Properties predicted by machine learning for real and hypothetical materials.

orthorhombic ordered K$_{0.75}$Na$_{0.25}$Pb (space group Cmcm)
functional: ML-r2SCAN
F$_{vib}$ including zero-point energy at 298 K: -87 meV atom⁻¹

rhombohedral La$_{2}$Ga$_{2}$Te (space group R$\bar{3}$m)
functional: ML-r2SCAN+rVV10
maximum plasma frequency: 2.41 eV